Estimated by a model fitted to DFT

Calculations on a Cu$_{\mathrm{In}}$-Cl$_{\mathrm{O}}$ pair in bixbyite In$_{2}$O$_{3}$ with ML-DFT-HSE06 yield an E$_{b}$ (E$_{F}$ at the CBM, > 0 is attractive) of 1.64 eV.
With ML-predicted DFT-r2SCAN, we obtain for migration of the Te interstitial in CaF$_{2}$ (Fm-3m) (fluorite-type, net charge +6) a migration barrier of 3.34 eV.
With surrogate DFT-HSE06, we obtain for a B$_{\mathrm{Si}}$-As$_{\mathrm{Si}}$ pair in quartz (SiO$_{2}$) (P3$_{2}$21) (remark: shallow levels aren't counted) a (0/2-) defect level below the bottom of the conduction band of 2.38 eV.
Calculations on La on Ga's site next to Sc on Ga's site in wurtzite GaN (P63mc) with ML-DFT-HSE06 yield an E$_{b}$ ((La$_{\mathrm{Ga}}$–Sc$_{\mathrm{Ga}}$) (q = 0) from La$_{\mathrm{Ga}}$ (q = 0) + Sc$_{\mathrm{Ga}}$ (q = 0), > 0 is attractive) of 0.03 eV.
Calculations on Sc on Si's site next to interstitial N in 4H-SiC (P63mc) with surrogate DFT-HSE06 (remark: shallow levels aren't counted) yield a (0/-) defect level above the top of the valence band of 1.58 eV.
With ML-estimated DFT-HSE06, we obtain for a Cu$_{\mathrm{i}}$-P$_{\mathrm{Mg}}$ pair in MgO (Fm-3m) (remark: shallow levels aren't counted) a (0/-) defect level above the top of the valence band of 5.51 eV.
With ML-estimated DFT-r2SCAN, we obtain for migration of the Co interstitial in CdTe (F-43m) (zinc-blende, net charge 0) a migration barrier of 0.38 eV.
With ML-estimated DFT-HSE06, we obtain for a Sc$_{\mathrm{Zr}}$-F$_{\mathrm{O}}$ pair in ordered Hf$_{0.5}$Zr$_{0.5}$O$_{2}$ (Pc) (compositionally ordered alloy) an E$_{b}$ (neutral defects, > 0 is attractive) of 4.97 eV.
With surrogate DFT-HSE06, we obtain for a Sn$_{\mathrm{Al}}$-Ca$_{\mathrm{Al}}$ pair in w-AlN (remark: shallow levels aren't counted) a (2+/+) defect level above the top of the valence band of 0.11 eV.
With ML-DFT-HSE06, we obtain for a Te$_{\mathrm{Ge}}$-N$_{\mathrm{Ge}}$ pair in Ge-I an E$_{b}$ ((N$_{\mathrm{Ge}}$–Te$_{\mathrm{Ge}}$) (q = +1) from N$_{\mathrm{Ge}}$ (q = -1) + Te$_{\mathrm{Ge}}$ (q = +2), > 0 is attractive) of 1.77 eV.
Calculations on Li on Sr's site next to interstitial Ti in tetragonal SrTiO3 (I4/mcm) with ML-DFT-HSE06 (remark: shallow levels aren't counted) yield a (3+/2+) defect level above the top of the valence band of 3 eV.
Calculations on a S$_{\mathrm{O}}$-N$_{\mathrm{O}}$ pair in rutile GeO$_{2}$ (P4$_{2}$/mnm) with estimated DFT-HSE06 yield an E$_{b}$ (neutral defects, > 0 is attractive) of 0.17 eV.
Calculations on Ge on C's site next to Te on C's site in C (Fd-3m) with ML-predicted DFT-HSE06 yield an E$_{b}$ ((Ge$_{\mathrm{C}}$–Te$_{\mathrm{C}}$) (q = +2) from Ge$_{\mathrm{C}}$ (q = 0) + Te$_{\mathrm{C}}$ (q = +2), > 0 is attractive) of -1.61 eV.
Calculations on a Ni$_{\mathrm{i}}$-Zr$_{\mathrm{O}}$ pair in monoclinic ZrO$_{2}$ (P2$_{1}$/c) with ML-estimated DFT-HSE06 yield an E$_{b}$ ((Zr$_{\mathrm{O}}$–Ni$_{\mathrm{i}}$) (q = +5) from Zr$_{\mathrm{O}}$ (q = +4) + Ni$_{\mathrm{i}}$ (q = +1), > 0 is attractive) of -0.17 eV.
With surrogate DFT-HSE06, we obtain for a V$_{\mathrm{Si}}$-Li$_{\mathrm{Si}}$ pair in beta-Si$_{3}$N$_{4}$ an E$_{b}$ ((Li$_{\mathrm{Si}}$–V$_{\mathrm{Si}}$) (q = -4) from Li$_{\mathrm{Si}}$ (q = -2) + V$_{\mathrm{Si}}$ (q = -2), > 0 is attractive) of -0.71 eV.
With estimated DFT-HSE06, we obtain for a vacancy of Si next to interstitial N in diamond cubic Si (Fd-3m) (remark: shallow levels aren't counted) a (+/0) defect level above the top of the valence band of 0.29 eV.
With ML-DFT-r2SCAN, we obtain for migration of the Nb$_{\mathrm{Si}}$–V$_{\mathrm{Si}}$ pair in CoSi$_{2}$ (Fm-3m) (fluorite-type) a migration barrier of 2.23 eV.
Calculations on a N$_{\mathrm{i}}$-N$_{\mathrm{O}}$ pair in monoclinic HfO$_{2}$ (P2$_{1}$/c) with estimated DFT-HSE06 yield an E$_{b}$ (neutral defects, > 0 is attractive) of 2.47 eV.
Calculations on a Ta$_{\mathrm{La}}$-Mg$_{\mathrm{Al}}$ pair in rhombohedral perovskite LaAlO$_{3}$ with ML-DFT-HSE06 yield an E$_{b}$ ((Mg$_{\mathrm{Al}}$–Ta$_{\mathrm{La}}$) (q = -2) from Mg$_{\mathrm{Al}}$ (q = -1) + Ta$_{\mathrm{La}}$ (q = -1), > 0 is attractive) of 0.14 eV.
With estimated DFT-HSE06, we obtain for Ta on Mo's site next to interstitial Fe in 2H-MoS2 (P63/mmc) an E$_{b}$ ((Ta$_{\mathrm{Mo}}$–Fe$_{\mathrm{i}}$) (q = 0) from Ta$_{\mathrm{Mo}}$ (q = -1) + Fe$_{\mathrm{i}}$ (q = +1), > 0 is attractive) of 0.53 eV.
Calculations on a Re$_{\mathrm{Al}}$-Ge$_{\mathrm{Al}}$ pair in α-Al$_{2}$O$_{3}$ (R-3c) with estimated DFT-HSE06 (remark: shallow levels aren't counted) yield a (3+/2+) defect level above the top of the valence band of 2.49 eV.
Calculations on migration of the Cd$_{\mathrm{Mo}}$–V$_{\mathrm{Mo}}$ pair in Mo (Im-3m) (bcc) with surrogate DFT-r2SCAN yield a migration barrier of 1.6 eV.
With ML-predicted DFT-HSE06, we obtain for a Sr$_{\mathrm{Cu}}$-Hf$_{\mathrm{Cu}}$ pair in cuprite (Cu$_{2}$O) an E$_{b}$ ((Hf$_{\mathrm{Cu}}$–Sr$_{\mathrm{Cu}}$) (q = 0) from Hf$_{\mathrm{Cu}}$ (q = -1) + Sr$_{\mathrm{Cu}}$ (q = +1), > 0 is attractive) of 0.85 eV.
Calculations on migration of the Ti interstitial in YOF (R-3m) (rhombohedral, net charge +4) with ML-DFT-r2SCAN yield a migration barrier of 2.19 eV.